Approximate values from a learned model for materials that may not exist (not simulated directly)

Formula & Symmetry & Method & Result \\
\hline
BaCaVO(PO4)2 & #14 & ML-r2SCAN+U & valence-band hole effective mass 23.2 m_e \\
CsCaCrCl6 & #149 & ML-r2SCAN+U+rVV10 & valence-band hole effective mass 15.2 m_e \\
aragonite-type LaBO3 & - & ML-r2SCAN meta-GGA & valence-band hole effective mass 2.17 m_e \\
C14H13AgBCl4N5 & #2 & ML-r2SCAN+rVV10 & valence-band hole effective mass 8.4 m_e \\
CsK2CoO2 & #139 & ML-r2SCAN meta-GGA & valence-band hole effective mass 13.9 m_e \\
Mg5Bi2H16C9 & #58 & ML-r2SCAN+rVV10 & valence-band hole effective mass 1.34 m_e \\
Be(NO3)F & R32 & ML-r2SCAN meta-GGA & valence-band hole effective mass 10.8 m_e \\
HfZr3I4F12 & #12 & ML-r2SCAN meta-GGA & valence-band hole effective mass 1.25 m_e \\
Ag9GaS6 & #1 & ML-r2SCAN meta-GGA & valence-band hole effective mass 1.46 m_e \\
KNa2CrF6 & #38 & ML-r2SCAN meta-GGA & valence-band hole effective mass 35 m_e \\
La4Y12V3FeO32 & Cmmm & ML-r2SCAN+U & valence-band hole effective mass 20.3 m_e \\
BaMgWO5 & #2 & ML-r2SCAN meta-GGA & valence-band hole effective mass 4.1 m_e \\
OS & Cmcm & ML-r2SCAN meta-GGA & valence-band hole effective mass 0.88 m_e \\
YLiTe2 & #156 & ML-r2SCAN meta-GGA & valence-band hole effective mass 0.61 m_e \\
Ba3CeInS6 & #63 & ML-r2SCAN+rVV10 & valence-band hole effective mass 36 m_e \\
Na3Sr2SbO6 & C2/m & ML-r2SCAN meta-GGA & valence-band hole effective mass 5.1 m_e \\
Li5NbO5 & #12 & ML-r2SCAN meta-GGA & valence-band hole effective mass 2.15 m_e \\
Sr3VSe5 & #62 & ML-r2SCAN meta-GGA & valence-band hole effective mass 4.5 m_e \\
NaPaTe2S & #63 & ML-r2SCAN+rVV10 & valence-band hole effective mass 0.76 m_e \\
Cr3Fe2P9H8O34 & #14 & ML-r2SCAN+U & valence-band hole effective mass 12.1 m_e \\
Cu3Ta7O19 & #173 & ML-r2SCAN+U & valence-band hole effective mass 6.6 m_e \\
NaNd5Se8 & I-4 & ML-r2SCAN+rVV10, averaged at 300 K & avg. m_h* 0.88 m_e \\
Ta2Sb4O3F24 & #40 & ML-r2SCAN+rVV10 & valence-band hole effective mass 29.0 m_e \\
Ca2UO5 & P21/c & ML-r2SCAN meta-GGA & valence-band hole effective mass 4.7 m_e \\